- NbKS3 (P21/c): ML-hybrid DFT (HSE06) predicted bandgap 1.71 eV
- LiGe26S27 (Fm-3m): ML-HSEsol predicted bandgap 0.00 eV
- BeGeBiP (Cc): ML-G0W0 with spin-orbit coupling predicted bandgap 0.60 eV
- SrSCNF (P21/m): ML-HSEsol predicted bandgap 5.19 eV